Estimated by a model fitted to DFT

| Compound | Functional | Remark | Work of separation [J/m²] |
|---|---|---|---|
| Al (110) on NbAu2 (10-10) | surrogate r2SCAN+rVV10 | - | 3.86 |
| P63/mmc Tb(10-11) on Pm-3m CoGa(110) | surrogate r2SCAN+rVV10 | - | 3.04 |
| Ca (111) on FeAs2 (010) | surrogate r2SCAN+rVV10 | this method failed a lab check: work of separation | 1.98 |
| Rh (110) on LuNiSb (110) | surrogate r2SCAN+rVV10 | this method failed a lab check: work of separation | 3.44 |
| Ca (100) on BaCl2 (001) | surrogate r2SCAN+rVV10 | this method failed a lab check: work of separation | 0.51 |
| Pnma Co2Si(001) on P6/mmm YB2(10-10) | surrogate r2SCAN+rVV10 | - | 4.81 |
| Ti3AlC2 (0001) on B6P (0001) | surrogate r2SCAN+rVV10 | this method failed a lab check: work of separation | 5.77 |
| cubic HfO2 (111) on CaCrO4 (100) | surrogate r2SCAN+rVV10 | - | 1.01 |
| Al (111) on KLaTe2 (10-14) | surrogate r2SCAN+rVV10 | this method failed a lab check: work of separation | 0.53 |
| I4/mcm W5Si3(110) on Fm-3m CaTe(100) | surrogate r2SCAN+rVV10 | this method failed a lab check: work of separation | 1.3 |
| Fm-3m Ac(111) on Fm-3m Rb2PtCl6(110) | surrogate r2SCAN+rVV10 | this method failed a lab check: work of separation | 2.34 |
| AgAlTe2 (110) on PbCl2 (100) | surrogate r2SCAN+rVV10 | - | 0.51 |
| Cd (0001) on a ScPO4 (100) substrate | surrogate r2SCAN+rVV10 | this method failed a lab check: a work of adhesion's change between two substrates | 0.42 |
| ScPd3 (100) on PdCoO2 (0001) | surrogate r2SCAN+rVV10 | - | 4.53 |
| V2C (010) on FeBO3 (10-11) | surrogate r2SCAN+rVV10 | this method failed a lab check: work of separation | 2.99 |
| SrGa4 (101) on WSi2 (101) | surrogate r2SCAN+rVV10 | - | 2.34 |